Surrogate-model predictions

When the Fe(Al)-Cl(O) complex in α-alumina (R-3c) is calculated with estimated hybrid DFT (HSE06), the binding energy (positive if they attract) (Cl_O(-1) + Fe_Al(-1) → Cl_O–Fe_Al(-2)) is 1.78 eV. When the Mn(Ga)-I(N) complex in alpha-gallium nitride is calculated with estimated hybrid DFT (HSE06) (remark: shallow levels aren't counted), the transition level above valence band (+2/+1) is 0.87 eV. When the Si(In)-N(P) complex in ZB indium phosphide is calculated with ML-hybrid DFT (HSE06), the binding energy (positive if they attract) (Fermi level at the valence band's top) is -0.09 eV. When the S(N)-N(B) complex in h-boron nitride is calculated with ML-hybrid DFT (HSE06) (remark: shallow levels aren't counted), the transition level above valence band (+1/0) is 3.11 eV. We ran estimated hybrid DFT (HSE06) on the Sr(La)-Mn(Al) complex in rhombohedral lanthanum aluminate (remark: shallow levels aren't counted) and found that its transition level below conduction band (+1/0) is 4.39 eV. When the Sn(Hf)-C(Hf) complex in monoclinic hafnium oxide (P21/c) is calculated with surrogate hybrid DFT (HSE06) (remark: shallow levels aren't counted), the transition level above valence band (0/-2) is 4.05 eV. When Be migration by the interstitial mechanism in GeO2 (P42/mnm) (rutile, charge +2) is calculated with estimated DFT (r2SCAN), the migration barrier is 0.74 eV. When As migration by the interstitial mechanism in SiC (P63mc) (4H, charge 0) is calculated with ML-predicted DFT (r2SCAN), the migration barrier is 1.64 eV. When the Cu(i)-Cr(i) complex in hexagonal lanthanum oxide is calculated with ML-hybrid DFT (HSE06) (remark: shallow levels aren't counted), the transition level above valence band (+1/-1) is 4.46 eV. We ran estimated hybrid DFT (HSE06) on the H(i)-Mn(Al) complex in wurtzite aluminum nitride (P63mc) (remark: shallow levels aren't counted) and found that its transition level above valence band (0/-2) is 4.08 eV. When the Zn(Sn)-Y(Sn) complex in alpha-tin monoxide is calculated with estimated hybrid DFT (HSE06), the binding energy (positive if they attract) (Fermi level at the valence band's top) is 0.14 eV. When Sc on Hf's site next to interstitial N in HfSiO4 (I41/amd) is calculated with ML-estimated hybrid DFT (HSE06) (remark: shallow levels aren't counted), the transition level above valence band (-2/-3) is 5.42 eV.